Output of a DFT surrogate for real and hypothetical materials (not calculations):

AlO₆Y₃ [R3̄], Ag interstitial / an ML model of the study of a defect (r²SCAN, against HSE06's band edges) (remark: further charges may be stable) / defect formation enthalpy at mid-gap EF under the growth conditions most favourable to the defect 4.11 eV
Cd₄S₃Se [Pmn2₁], As at the Se position / an ML model of the study of a defect (r²SCAN+rVV10, against HSE06's band edges) (remark: further charges may be stable) / defect formation enthalpy at mid-gap EF under the growth conditions most favourable to the defect 1.09 eV
Ac₂STe₂ [Cmc2₁], Te-on-Ac antisite defect, defect formation energy minimized over growth conditions / ML-r²SCAN with HSE06 band edges (remark: further charges may be stable) / energy of defect formation with the Fermi level at the gap centre 1.92 eV
scandium(III) selenide [Fddd], Mg at the Sc position / an ML model of the study of a defect (r²SCAN, against HSE06's band edges) (remark: further charges may be stable) / defect formation enthalpy at mid-gap EF under the growth conditions most favourable to the defect 0.22 eV
HgIn₄Sb₄Te [R3m], In vacancy, defect formation energy minimized over growth conditions / ML-r²SCAN+rVV10 with HSE06 band edges (remark: further charges may be stable) / energy of defect formation with the Fermi level at the gap centre 1.94 eV
NOSe₂Tb₃ [C2/m], Zr at the Tb position, defect formation energy minimized over growth conditions / ML-r²SCAN with HSE06 band edges (remark: further charges may be stable) / energy of defect formation with the Fermi level at the gap centre -0.08 eV
Ba₄Ge₃O₁₀ [I4/mmm], O self-interstitial, defect formation energy minimized over growth conditions / ML-r²SCAN with HSE06 band edges (remark: further charges may be stable) / energy of defect formation with the Fermi level at the gap centre 2.21 eV
Au₂BaS₄Sn [C222₁], H interstitial, defect formation energy minimized over growth conditions / ML-r²SCAN+rVV10 with HSE06 band edges (remark: further charges may be stable) / energy of defect formation with the Fermi level at the gap centre 1.57 eV
S₅SeSr₆ [C2/m], Cl at the S position, defect formation energy minimized over growth conditions / ML-r²SCAN+rVV10 with HSE06 band edges (remark: further charges may be stable) / energy of defect formation with the Fermi level at the gap centre -1.28 eV
KTbS2 [R-3m], Br on S's site, in the growth that favours it most / ML-r²SCAN+rVV10 with HSE06 band edges (remark: further charges may be stable) / energy of defect formation with the Fermi level at the gap centre -0.46 eV
Ag2CdSnS4 [Pc], In on Cd's site, in the growth that favours it most / ML-r²SCAN+rVV10 with HSE06 band edges (remark: further charges may be stable) / energy of defect formation with the Fermi level at the gap centre 0.12 eV
As₄Ga₂MgSi [I4̄2m], Al at the Mg position, defect formation energy minimized over growth conditions / ML-r²SCAN with HSE06 band edges (remark: further charges may be stable) / energy of defect formation with the Fermi level at the gap centre 0.14 eV